Machine-learning estimates, not calculations

Compound; Method; Remark; Work of separation [J/m²]
ZrSi₂(010) (Cmcm)/Sb₂Te₂Se(0001) (R-3m); surrogate r2SCAN+rVV10; this method failed a lab check: work of separation; 1.6
PtSi(100) (Pnma)/WSi₂(001) (I4/mmm); surrogate r2SCAN+rVV10; -; 3.44
Fm-3m HfN(100) on Pnma TiSi(210); surrogate r2SCAN+rVV10; -; 2.13
Hf(0001) bonded to TiSi₂(010) (C54 type); surrogate r2SCAN+rVV10; this method has passed no lab check, and failed one on pairs that react; 3.98
Ba(110) on VSi-ended V3Si(001) (A15 structure); surrogate r2SCAN+rVV10; this method has passed no lab check, and failed one on pairs that react; 2.02
Co(111) (Fm-3m)/CaI₂(0001) (P-3m1); surrogate r2SCAN+rVV10; this method failed a lab check: work of separation; 0.33
P63/mmc Nb2GaC(0001) on P21/m Ir4Si5(100); surrogate r2SCAN+rVV10; -; 4.06
Mo₃Ga(110) (Pm-3n)/ScPd₃(110) (Pm-3m); surrogate r2SCAN+rVV10; -; 4.5